Predictions of a model fitted to DFT for real and hypothetical materials.

Within ML-r2SCAN+rVV10 with HSE06 band edges, monolayer zirconium diselenide on a rhenium(10-10) electrode (remark: this method failed a lab check) is found to have a Schottky barrier Φn of 0.43 eV.

Within ML-r2SCAN+rVV10 with HSE06 band edges, monolayer molybdenum diselenide on a nickel disilicide (111) electrode (remark: this method failed a lab check) is found to have a Schottky barrier Φn of 0.70 eV.

monolayer zirconium trisulfide on a bismuth(0001) electrode was studied in ML-r2SCAN+rVV10 with HSE06 band edges (remark: this method failed a lab check), where its Schottky barrier Φn equals 0.10 eV.

Within ML-r2SCAN+rVV10 with HSE06 band edges, monolayer MoSSe (S side down) on VTe2 (remark: this method failed a lab check) is found to have a Schottky barrier Φn of 0.53 eV.

Within ML-r2SCAN+rVV10 with HSE06 band edges, monolayer hafnium disulfide on a tin(100) electrode (remark: this method failed a lab check) is found to have a Schottky barrier Φn of 0.28 eV.

Within ML-r2SCAN+rVV10 with HSE06 band edges, monolayer bismuth oxybromide on a platinum ditelluride electrode (remark: this method failed a lab check) is found to have a Schottky barrier Φn of -0.28 eV.

monolayer Bi2Se3 on Cu3Au(111) was studied in ML-r2SCAN+rVV10 with HSE06 band edges (remark: this method failed a lab check), where its Schottky barrier Φn equals -0.84 eV.

monolayer palladium disulfide on a thallium(10-10) electrode was studied in ML-r2SCAN+rVV10 with HSE06 band edges (remark: this method failed a lab check), where its Schottky barrier Φn equals 0.43 eV.

Within ML-r2SCAN+rVV10 with HSE06 band edges, monolayer platinum ditelluride on an AuIn2(111) electrode (remark: this method failed a lab check) is found to have a Schottky barrier Φn of 0.70 eV.

monolayer InSe on Pt(111) was studied in ML-r2SCAN+rVV10 with HSE06 band edges (remark: this method failed a lab check), where its Schottky barrier Φn equals 0.65 eV.

monolayer germanium selenide on a zirconium ditelluride electrode was studied in ML-r2SCAN+rVV10 with HSE06 band edges (remark: this method failed a lab check), where its Schottky barrier Φn equals 1.64 eV.

monolayer tin diselenide on a silver(100) electrode was studied in ML-r2SCAN+rVV10 with HSE06 band edges (remark: this method failed a lab check), where its Schottky barrier Φn equals 0.01 eV.